Estimates, from a fitted model

# ML-estimated coefficient of thermal conductivity [W m⁻¹ K⁻¹]
Sc$_{2}$Ba$_{2}$O$_{5}$ 2.61
CuCr$_{1.38}$Sn$_{0.62}$S$_{4}$ 1.38
cubic CaKCl$_{3}$ 2.00
LuGdLi$_{2}$F$_{8}$ 3.58
Tb$_{3}$Si$_{2}$S$_{8}$Br 1.01
Sn$_{2}$Rb$_{3}$F$_{11}$ 2.33
Co2O3 17.2
Cs$_{0.9}$Rb$_{0.1}$Pb$_{2}$Br$_{5}$ (I4/mcm, no. 140) 0.306